# Predictions of a model fitted to DFT for possibly hypothetical materials (not simulated directly)

crystal, space group, functional, remark, result
Sr₂CaF₆, No. 151, ML-r²SCAN+rVV10, -, heat of formation -3.92 eV per atom
amorphous Pb62B30Al8 oxide, -, ML-r²SCAN with HSE06's shift, a learned potential made the glass; this method failed a lab check, predicted E_Tauc 3.22 eV
Sr₃Gd₂Bi₂O₉, No. 38, ML-DFT-r2SCAN, -, K_0 76 GPa
La₃₂.₃Al₅.₈Si₃.₃O₄₈N₁₀.₅ glass, -, ML-DFT-r2SCAN, a learned potential made the glass, static dielectric constant 24.4